Estimates, from a fitted model

# ML-estimated refractive index; ML-estimated Debye temperature [K]; ML-estimated volume per atom [Å³]; ML-estimated formation enthalpy [eV per atom]
Ba3H20I2N6Cl6: 1.7 214 15.3 -0.97
FeCuAs6O11: 2.0 302 14.6 -1.33
BaCu2O4 (barium copper oxide): 2.6 313 13.6 -1.46
GaTb2K2As9O28: 1.7 371 14.4 -1.95
Sr5Li2W3O15 (strontium lithium tungsten oxide): 2.0 370 12.6 -2.85
CoSO3 (P21/c): 1.8 421 12.0 -1.35
SnCrF7 (tin chromium fluoride): 1.5 348 13.2 -2.76
KNdO2 (potassium neodymium oxide): 1.9 370 17.7 -2.93
TeWBi6O15: 2.4 264 14.6 -1.45
Dy2Ir1.5Pt0.5O7: 2.5 363 12.0 -2.32
RbKSO4: 1.5 294 16.5 -2.12
SrMoS4 (strontium molybdenum sulfide): 2.6 235 25 -1.12
TlGaO2: 2.2 242 15.9 -1.57
H1.9F0.1: 1.2 166 11.7 -0.05
Hf0.9Yb0.1O1.9: 2.1 438 11.6 -3.86
BiAg4Na2BrO4: 2.2 202 17.5 -0.90
Li6S2ClO8F: 1.5 462 11.9 -2.23
Cs1.8K0.2Ca2S3O12: 1.5 298 16.6 -2.31
Ba0.06Sr0.94La2Cu2O6.03: 2.4 404 13.4 -2.61
Ti0.8Ge0.2O2 (P42/mnm): 2.5 752 10.3 -2.99
PbSiO4: 2.0 366 12.8 -1.94
garnet-type Al2Mg3Ge3O12: 1.8 663 9.9 -2.75
KPr(WO4)2 (C2/c): 2.0 310 13.9 -2.70
Li2SiF6: 1.4 468 10.1 -3.43